Calculated results with some random noise added

Crystal	Symmetry	System	Theory	Remark	Result
corundum (Al2O3)	-	interstitial Cu complexed with a C-for-O substitution	approximate HSE06 hybrid DFT	the host may rearrange around C_O–Cu_i(+3); a level of C_O–Cu_i may be missing	binding energy (positive if they attract) (C_O(+2) + Cu_i(+1) → C_O–Cu_i(+3)) 1.24 eV
diamond (C)	-	Si substitutional complexed with a Mg substitutional	approximate HSE06 hybrid DFT	-	binding energy (positive if they attract) (between neutral defects) 3.02 eV
zincblende InP	F-43m	In vacancy complexed with a Si-for-In substitution	approximate HSE06 hybrid DFT	Si_In–v_In can rearrange into a lower defect; v_In(0) can rearrange into a lower defect; the host may rearrange around v_In(0); v_In can rearrange into a lower defect	binding energy (positive if they attract) (between neutral defects) 0.89 eV
h-BN	P6_3/mmc	Mg-for-B substitution complexed with a Mg-for-B substitution	approximate HSE06 hybrid DFT	Mg_B–Mg_B can rearrange into a lower defect	binding energy (positive if they attract) (Mg_B(0) + Mg_B(0) → Mg_B–Mg_B(0)) 2.94 eV